* a-Ge–Al–Zn–Si–O (19.3 at.% Ge, 8 at.% Al, 5.1 at.% Zn, 4 at.% Si and 63.6 at.% O): ML-r2SCAN+rVV10 (remark: a learned potential made the glass) dens. 3.82 g/cm^3
* amorphous Si96Y4 oxide: ML-r2SCAN+rVV10 (remark: a learned potential made the glass) dens. 2.33 g/cm^3
* amorphous WAlSr alloy (atomic ratio W:Al:Sr = 72:17:11): ML-DFT-r2SCAN (remark: a learned potential made the glass) dens. 12.94 g/cm^3
* amorphous FeCoZr alloy (atomic ratio Fe:Co:Zr = 67:22:11): ML-DFT-r2SCAN (remark: a learned potential made the glass) dens. 7.76 g/cm^3
* amorphous Se82Al18 oxide: ML-r2SCAN+rVV10 (remark: a learned potential made the glass) dens. 3.95 g/cm^3
* amorphous MoZrNi alloy (atomic ratio Mo:Zr:Ni = 57:29:14): ML-DFT-r2SCAN (remark: a learned potential made the glass) dens. 8.62 g/cm^3
* a-Ta–Hf–Zr–Ti–O (15.7 at.% Ta, 5.8 at.% Hf, 5.2 at.% Zr, 4 at.% Ti and 69.3 at.% O): ML-r2SCAN+rVV10 (remark: a learned potential made the glass) dens. 7.26 g/cm^3
* a-Ti–Ta–Si–O (18.84 at.% Ti, 11.62 at.% Ta, 0.94 at.% Si and 68.6 at.% O): ML-r2SCAN+rVV10 (remark: a learned potential made the glass) dens. 5.53 g/cm^3
* a-GeAsSbP (atomic ratio Ge:As:Sb:P = 9:18:22:51): ML-r2SCAN+rVV10 (remark: a learned potential made the glass) dens. 4.24 g/cm^3
* amorphous Co–B–P (80 at.% Co, 16 at.% B and 4 at.% P): ML-DFT-r2SCAN (remark: a learned potential made the glass) dens. 8.34 g/cm^3
* a-Te–Si–O (25.3 at.% Te, 8 at.% Si and 66.7 at.% O): ML-r2SCAN+rVV10 (remark: a learned potential made the glass) dens. 4.94 g/cm^3
* a-Si–B–Al–O (25.5 at.% Si, 7 at.% B, 2.4 at.% Al and 65.1 at.% O): ML-r2SCAN+rVV10 (remark: a learned potential made the glass) dens. 2.15 g/cm^3